Surrogate-model predictions

Within estimated r2SCAN+rVV10, PbBrF (001) with a Ni (111) overlayer (remark: this method failed a lab check: work of separation) is found to have a work of separation (WoS) of 0.64 J/m^2.
Within estimated r2SCAN+rVV10, rhombohedral Ga2O3 (01-12) with a Ba4As2O (001) overlayer is found to have a work of separation (WoS) of 1.15 J/m^2.
Within estimated r2SCAN+rVV10, P63/mmc C(0001) on P-3m1 Sb2Te(0001) is found to have a work of separation (WoS) of 0.3 J/m^2.
Within estimated r2SCAN+rVV10, Mg2GeO4 (111) with a CaNb2O6 (100) overlayer is found to have a work of separation (WoS) of 2.42 J/m^2.
Pbcn Rh2O3(100) on P4/nmm CaHBr(001) was studied in estimated r2SCAN+rVV10, where its work of separation (WoS) equals 0.85 J/m^2.
Within estimated r2SCAN+rVV10, Cr3Si (100) with a Mo5Ge3 (110) overlayer is found to have a work of separation (WoS) of 3.96 J/m^2.
Fm-3m Ag(100) on R-3m Cs2O(0001) was studied in estimated r2SCAN+rVV10 (remark: this method failed a lab check: work of separation), where its work of separation (WoS) equals 0.44 J/m^2.
P42/nmc Nb4O5(201) on Fd-3m C(111) was studied in estimated r2SCAN+rVV10 (remark: this method failed a lab check: work of separation), where its work of separation (WoS) equals 4.16 J/m^2.